Source of all values: a machine-learned model estimating the named method's output, not calculations or measurements. Some random noise has been added.

ML-predicted HSE06 | a magnesium-for-lanthanum substitution neighboring an interstitial silver atom in hexagonal La2O3 (P-3m1) | binding energy Eb (neutral defects, isolated defects minus complex) | about 4.60 eV
In this work, the binding energy (positive if they attract) (between neutral defects) for Re on Si's site next to interstitial C in 3C-SiC (F-43m) at the ML-predicted HSE06 level is about 2.15 eV.
When Ga on Be's site next to interstitial H in wurtzite BeO (P63mc) is treated with ML-predicted HSE06, the E_b (energy released on pairing) for neutral defects is 1.1 eV.
The pair binding energy (neutral defects, positive if bound) obtained with ML-predicted HSE06 for a fluorine-for-arsenic substitution adjacent to a zirconium-for-gallium substitution in zinc-blende AsGa is about 1.5 eV.
